Estimated by a model fitted to DFT

Task: estimate the surrogate r2SCAN+rVV10 result for Cmcm SrSn(111) on I4/mcm Ni2B(101).
Answer: work of separation 2.41 J/m²